Estimates for ideal, clean interfaces

Within ML-r2SCAN+rVV10, Pm-3m PdCu3(100) on Fd-3m ZnAl2O4(100) (remark: this method failed a lab check: work of separation) is found to have a separation work of 1.79 J m⁻². Within ML-r2SCAN+rVV10, TiO2(100) (P4_2/mnm) on cubic ScNiSb(110) is found to have a separation work of 1.24 J m⁻². Within ML-r2SCAN+rVV10, spinel ZnRh2O4(110) on hexagonal CrSi2(10-10) is found to have a separation work of 4.31 J m⁻². CsCl-type VTc(110) on rhombohedral TlBiS2(10-14) was studied in ML-r2SCAN+rVV10 (remark: this method failed a lab check: work of separation), where its separation work equals 2.95 J m⁻². tetragonal CuAlSe2(110) on cubic RbBr(110) was studied in ML-r2SCAN+rVV10, where its separation work equals 0.31 J m⁻². tetragonal BaO2(001) on orthorhombic perovskite LaCrO3(100) was studied in ML-r2SCAN+rVV10, where its separation work equals 0.86 J m⁻². Within ML-r2SCAN+rVV10, cubic LuMg(110) on cubic TiRu(111) is found to have a separation work of 3.81 J m⁻². hexagonal Ti(0001) on rhombohedral BaGeF6(11-20) was studied in ML-r2SCAN+rVV10 (remark: this method failed a lab check: work of separation), where its separation work equals 1.54 J m⁻².